Estimates, from a fitted model

# ML-estimated highest phonon frequency [cm⁻¹]
Ge3O4, 778
AgNO, 1521
PBa2Si3, 486
Ga0.84Ge0.16, 223
HO3 (space group I4/mcm), 2827
MgBO2, 1297
SnGeO4, 852
Ag0.8Co0.02Ni1.58Se2, 249